Learned estimates of DFT results for known or invented materials:

We ran ML-hybrid DFT (HSE06) on amorphous 36.6Al2O3–26Ta2O5–37.4SiO2 (mol%) (remark: a learned potential made the glass) and found that its predicted gap with tail states is 4.95 eV. When Li8At7Cl (space group R-3m) is calculated with ML-r2SCAN+rVV10, the electron effective mass is 0.29 m_e.